Machine-learning estimates, not calculations

Within ML-estimated r2SCAN+rVV10, a PdGa(100)/CoSi(100) stack is found to have a separation work of 2.56 J m-2. Within ML-estimated r2SCAN+rVV10, a hexagonal MoTe2(0001)/InGaSb2(001) [zincblende (100)] stack is found to have a separation work of 0.32 J m-2. a CuGaSe2(101)/BeSiN2(010) stack was studied in ML-estimated r2SCAN+rVV10, where its separation work equals 1.09 J m-2. P63/m Nb3Se4(10-10) on Fd-3m PrMg2(110) was studied in ML-estimated r2SCAN+rVV10, where its separation work equals 1.82 J m-2. a BeS(110)/ZnSiN2(010) stack was studied in ML-estimated r2SCAN+rVV10, where its separation work equals 1.03 J m-2. Within ML-estimated r2SCAN+rVV10, a MoN(11-20)/AgAlS2(103) stack (remark: this method failed a lab check: work of separation) is found to have a separation work of 1.87 J m-2. Pm-3m Ba3SnO(100) on I4mm BaSrTi2O6(110) [perovskite (100)] was studied in ML-estimated r2SCAN+rVV10 (remark: this method failed a lab check: work of separation), where its separation work equals 2.74 J m-2. a tetragonal BaTiO3(110)/RbF(100) stack was studied in ML-estimated r2SCAN+rVV10, where its separation work equals 0.4 J m-2. a TiAl3(112)/LiGa(111) stack was studied in ML-estimated r2SCAN+rVV10, where its separation work equals 1.32 J m-2. a CaAg(010)/NaYS2(0001) stack was studied in ML-estimated r2SCAN+rVV10 (remark: this method failed a lab check: work of separation), where its separation work equals 0.6 J m-2. Within ML-estimated r2SCAN+rVV10, a cubic CdS(100)/KErS2(10-14) stack is found to have a separation work of 0.77 J m-2. R-3m Bi2GeTe4(0001) on Pna21 CdP2(100) was studied in ML-estimated r2SCAN+rVV10, where its separation work equals 0.41 J m-2. Within ML-estimated r2SCAN+rVV10, an In(101)/TaP(001) stack is found to have a separation work of 3.07 J m-2. Within ML-estimated r2SCAN+rVV10, a Zr3O(11-23)/NbB2(0001) stack is found to have a separation work of 5.16 J m-2. a Sr3SiO(100)/InGaAs2(100) [zincblende (110)] stack was studied in ML-estimated r2SCAN+rVV10, where its separation work equals 0.99 J m-2. a hexagonal MoS2(0001)/Ge2As2Te5(0001) stack was studied in ML-estimated r2SCAN+rVV10, where its separation work equals 0.31 J m-2. Within ML-estimated r2SCAN+rVV10, a BaSnO3(100)/cubic CsPbBr3(110) stack is found to have a separation work of 0.46 J m-2. Im-3m W(111) on P63/mmc Dy(10-10) was studied in ML-estimated r2SCAN+rVV10, where its separation work equals 3.65 J m-2. Within ML-estimated r2SCAN+rVV10, R-3m Al4C3(0001) on R-3m CdCl2(0001) is found to have a separation work of 0.27 J m-2. a LaGa2(0001)/Ti2GaN(0001) stack was studied in ML-estimated r2SCAN+rVV10, where its separation work equals 3.55 J m-2. a TiSi(001)/Sb2Te(0001) stack was studied in ML-estimated r2SCAN+rVV10, where its separation work equals 1.01 J m-2. Within ML-estimated r2SCAN+rVV10, a NiAl(110)/TiTc(110) stack is found to have a separation work of 4.01 J m-2. a cubic HfO2(110)/BaCl2(001) stack was studied in ML-estimated r2SCAN+rVV10, where its separation work equals 0.91 J m-2. Within ML-estimated r2SCAN+rVV10, a Sn(110)/Na2PtO2(001) stack (remark: this method failed a lab check: work of separation) is found to have a separation work of 0.48 J m-2. Fm-3m Al(111) on Pm-3m Ti3AlN(100) was studied in ML-estimated r2SCAN+rVV10, where its separation work equals 2.5 J m-2. a MoN(10-10)/Bi2O2Te(101) stack was studied in ML-estimated r2SCAN+rVV10 (remark: this method failed a lab check: work of separation), where its separation work equals 1.53 J m-2. a Mo5Si3(101)/TiSi2(010) [Fddd] stack was studied in ML-estimated r2SCAN+rVV10, where its separation work equals 3.86 J m-2. Within ML-estimated r2SCAN+rVV10, a V5Si3(101)/MnIr(101) stack is found to have a separation work of 4.19 J m-2. Within ML-estimated r2SCAN+rVV10, a Hf3Ge2(100)/cubic ZnS(110) stack (remark: this method failed a lab check: work of separation) is found to have a separation work of 1.93 J m-2. Within ML-estimated r2SCAN+rVV10, Pn-3m SiC2N4(110) on P63/mmc TlInS2(0001) is found to have a separation work of 0.17 J m-2. NiAl(110) on MgB-ended MgB2(10−14) (aluminium diboride structure) was studied in ML-estimated r2SCAN+rVV10 (remark: this method has passed no lab check, and failed one on pairs that react), where its ideal work of separation (W_sep) equals 2.3 J m-2. Within ML-estimated r2SCAN+rVV10, a CuAl2(110)/hexagonal YSi2(10-10) stack is found to have a separation work of 1.89 J m-2.